P6/mmm HfB$_{2}$ (10$\bar{1}$1) on Pnma Ca$_{2}$Si (100) | ML-r2SCAN+rVV10 | potential step due to the interface dipole 2.23 eV
I4/mcm CuAl2(110) on C2/m AlNbO4(001) | ML-r2SCAN+rVV10 | potential step due to the interface dipole 0.87 eV
Pmmn RuB$_{2}$ (001) on I4$_{1}$/amd ScPO$_{4}$ (110) | ML-r2SCAN+rVV10 | potential step due to the interface dipole -0.87 eV
Fd$\bar{3}$m ZnRh$_{2}$O$_{4}$ (110) on P$\bar{4}$m2 Ga$_{2}$AsP (100) [zincblende (110)] | ML-r2SCAN+rVV10 | potential step due to the interface dipole 0.25 eV
Pca2$_{1}$ HfO$_{2}$ (100) on Fm$\bar{3}$m KCl (100) | ML-r2SCAN+rVV10 | potential step due to the interface dipole 1.77 eV
Cmcm Ta$_{3}$N$_{5}$ (001) on P6$_{3}$/mmc InSe (0001) | ML-r2SCAN+rVV10 | potential step due to the interface dipole 0.40 eV
Fm$\bar{3}$m SrCl$_{2}$ (110) on Pnma SrCaSn (101) | ML-r2SCAN+rVV10 | potential step due to the interface dipole -0.98 eV
Ibam SiS$_{2}$ (110) on P6$_{3}$mc CdBr$_{2}$ (0001) | ML-r2SCAN+rVV10 | potential step due to the interface dipole -0.02 eV
P4mm BaTiO$_{3}$ (210) on C2/c Lu$_{2}$SiO$_{5}$ (11$\bar{1}$) | ML-r2SCAN+rVV10 | potential step due to the interface dipole -0.22 eV
Fm$\bar{3}$m PbS (100) on F$\bar{4}$3m BeTe (110) | ML-r2SCAN+rVV10 | potential step due to the interface dipole -0.76 eV
Im$\bar{3}$m W (110) on P6$_{3}$mc CdS (10$\bar{1}$0) | ML-r2SCAN+rVV10 | potential step due to the interface dipole 0.39 eV
Fm-3m MgO(100) on C2/c Y2MoO6(100) | ML-r2SCAN+rVV10 | potential step due to the interface dipole -0.87 eV